* KZnF3 (space group P42/ncm): ML-r2SCAN+rVV10 and r2SCAN band center of the strongest IR absorption 334 cm⁻¹